Calculated results with some random noise added

Formula & Symmetry & Case & Theory & Remark & Result \\
\hline
4H-SiC & P63mc & Al on Si's site next to O on C's site & approximate HSE06 & - & energy gain upon Al_Si(-1) + O_C(0) → Al_Si–O_C(-1) 1.03 eV \\
monoclinic HfO2 & - & substitutional W on the Hf sublattice diffusing with a Hf vacancy in the -2 charge state & approximate r2SCAN & The r2SCAN search in the smaller supercell gave a path whose top lies 0.2 eV above this path's highest saddle in that same cell & hopping barrier for long-range diffusion (along [0 0 1]) 3.5 eV \\
α-Al2O3 & R-3c & C at an Al site next to substitutional Y on the Al sublattice & approximate HSE06 & C_Al–Y_Al(-3) can rearrange into a lower defect; C_Al–Y_Al(-3) is lower with its parts further apart; C_Al–Y_Al(-3) has rearranged away from the named sites; C_Al–Y_Al(-4) has rearranged away from the named sites; the host may rearrange around C_Al–Y_Al(-4) & -3/-4 level, VBM-referenced 6.36 eV \\
diamond cubic Si & Fd-3m & Ge at a site normally held by Si directly beside Sb on the Si sublattice & approximate HSE06 & - & binding energy (positive if they attract) (Ge_Si(0) + Sb_Si(+1) → Ge_Si–Sb_Si(+1)) -0.04 eV \\